Machine-learning estimates, not calculations

| formula | space group | case | functional | remark | result |
|---|---|---|---|---|---|
| beta-silicon nitride | P6_3/m | P at the N position neighboring an interstitial vanadium atom | surrogate hybrid DFT (HSE06) | - | binding energy Eb (energy cost of separating the pair) for neutral defects 0.83 eV |
| 2H-tungsten diselenide | P6_3/mmc | B at the W position neighboring an interstitial Ni atom | estimated hybrid DFT (HSE06) | shallow levels aren't counted | E(0/-) - E_VBM 0.18 eV |